Estimates, from a fitted model

Each compound, then its ML-estimated C11 [GPa]
Zn0.74Fe0.18Mg0.08Al0.597In1.393O4, 259
TlCaCl3 (Pm-3m), 44.7
Sr3FeRhO6, 198
Na0.9Ag0.1Br, 36.5
Hf0.7Y0.3O1.909, 327
NaAs(HO2)2, 60
V0.53Nb0.47, 231
KNa3Sb3F19, 37.9
Rb3Cu2F7, 66
NaIn3, 47.0
YbBi2ClS4, 77
GdNi4Sn12, 142
MnMo, 246
HoSnAu2 (Fm-3m), 125
Nb3Se3O, 150
ZrAlCu2, 177
Ga0.74Se0.26, 84
BaCl11HSb2, 22.1
Ni0.97Zn0.03, 259
BiP, 107
CaCrWO6, 190
Fe2.72Ni1.28, 142
Nb0.12Mo0.88, 448
MnGeNi4B2, 251